Learned estimates of DFT results for real and hypothetical materials (not simulated directly):

With ML-r2SCAN meta-GGA, we obtain for hexagonal Al1 Zn1 Zr1 (P63mc) a ΔHf of -0.51 eV atom⁻¹. Calculations on crystalline Zr3TiN4 on a HfO2 substrate with ML-r2SCAN meta-GGA (remark: a learned potential made the glass; this method failed a lab check) yield an effective gate work function φm,eff of 3.45 eV.